Within ML-DD-RSH-CAM, F at the S position in ordered Mg₀.₅Cd₀.₅Se₀.₅S₀.₅ (P3m1) (remark: further charges may be stable) is found to have a transition level above valence band (+1/0) of 2.70 eV.